Surrogate-model predictions

* monoclinic HfO2, interstitial Sc atoms in the +3 charge state: estimated HSE06 activation energy for migration 2.5 eV
* α-Al2O3, nearest-neighbour pair of Be on the Al sublattice and the Li_Al substitutional defect: estimated HSE06 (remark: shallow levels aren't counted) thermodynamic charge transition level (-2/-3) from the valence band 2.56 eV
* bixbyite In2O3 (Ia-3), Li on In's site next to interstitial Be: ML-HSE06 (remark: shallow levels aren't counted) transition level above valence band (+1/0) 0.48 eV
* molybdenite (MoS2) (P63/mmc), C on S's site next to Ca on Mo's site: estimated HSE06 (remark: shallow levels aren't counted) (0/-1) level measured from the valence band maximum 0.64 eV
* baddeleyite (ZrO2), complex of La at a Zr site and a Be interstitial: ML-HSE06 (remark: shallow levels aren't counted) transition level above valence band (+2/+1) 0.38 eV
* monoclinic Ga2O3, complex of substitutional C on the O sublattice and a Cl_i interstitial: ML-predicted HSE06 binding energy associated with C_O(+4) + Cl_i(+1) → C_O–Cl_i(+5) -0.6 eV
* beta-Si3N4 (P63/m), nearest-neighbour pair of substitutional Be on the Si site and one Si atom in place of a host N atom: surrogate HSE06 binding energy of the pair in charge state -1 1.82 eV
* Hf0.5Zr0.5O2 in hafnia's polar orthorhombic form, with Hf and Zr in alternate (001) planes, Te on O's site next to interstitial H: ML-HSE06 binding energy (positive if they attract) (Te_O(+2) + H_i(+1) → Te_O–H_i(+3)) 0.09 eV
* wurtzite AlN, Cl_N substitutional defect adjacent to a single Sn atom replacing Al: estimated HSE06 binding energy associated with Cl_N(0) + Sn_Al(-1) → Cl_N–Sn_Al(-1) 1.47 eV
* α-quartz SiO2 (P3221), Ba_Si substitutional defect with P at a site normally held by Si as its nearest neighbour: estimated HSE06 (remark: shallow levels aren't counted) transition level above valence band (-1/-3) 7.3 eV
* SiC (P63mc), Ba_int carrying total charge +2, 4H: ML-r2SCAN long-range migration barrier 2.33 eV
* wurtzite GaN (P63mc), Y-on-Ga substitution and a single N interstitial side by side: surrogate HSE06 fixed-charge binding energy (q = 0) 0.32 eV